Q: What does ML-r2SCAN+rVV10 give for Y2Be3B6O15 (Cc, no. 9)?
A: The bulk modulus K is 178 GPa.